Estimated by a model fitted to DFT

{"compound": "carborundum (SiC)", "space_group": "P6_3mc", "system": "vanadium hopping between interstitial positions, 4H, q=0", "method": "ML-r²SCAN", "migration barrier [eV]": 2.73}